crystal; theory; electron barrier [eV]
Fe (110) on top of zinc blende-structured SiC (110); ML-r2SCAN+rVV10 with HSE06 band edges; 0.49
CoAl (110) on top of LiGaO₂ (010); ML-r2SCAN+rVV10 with HSE06 band edges; 1.30